Estimated by a model fitted to DFT

Within ML-estimated HSE06, Si on Hf's site next to interstitial Li in monoclinic HfO2 is found to have a binding energy (positive if they attract) (Si_Hf(0) + Li_i(+1) → Si_Hf–Li_i(+1)) of 0.9 eV.
Within estimated r2SCAN, interstitially diffusing Se carrying total charge 0 in garnet Y3Al5O12 is found to have a kinetic barrier to long-range diffusion of 0.77 eV.
Within ML-HSE06, a nearest-neighbor pair of a potassium atom at an interstitial site and a Cl_O substitution in corundum (Al2O3) (remark: shallow levels aren't counted) is found to have a transition level above valence band (+2/0) of 7.02 eV.
Within ML-estimated HSE06, a vacancy of O next to a vacancy of O in monoclinic ZrO2 is found to have a binding energy (positive if they attract) (Fermi level at the conduction band's bottom) of 0.21 eV.